Neural-network predictions.

We ran ML-r²SCAN+rVV10 on Sr<sub>3</sub>Te<sub>2</sub>O (P-3m1) and found that its predicted hydrostatic deformation potential of the lowest direct gap (dE/d ln V) is 1.7 eV.
When AgCoGeI4 (Imma) is calculated with ML-r2SCAN meta-GGA, the stiffness coefficient c<sub>13</sub> is 21 GPa.